Machine-learning estimates, not calculations

1. monoclinic ZrO2, Ca at a Zr site next to a Zn_Zr substitution: ML-estimated HSE06 binding energy of the 0 complex 1.14 eV